Estimates from a network trained on simulations for materials that may not exist (not simulated directly)

When Mg31PtC48 (#8) is calculated with ML-r²SCAN, the hole mass (along c) is 1.23 m_e.
When Dy4InSbS9 (Aea2) is calculated with ML-r²SCAN, the hole mass (along c) is 4.9 m_e.
When CsBaNaTe2Se (#10) is calculated with ML-r2SCAN+rVV10, the hole mass (along c) is 1.72 m_e.
When La2Am2NCl9 (P-42m) is calculated with ML-r²SCAN, the hole mass (along c) is 11.8 m_e.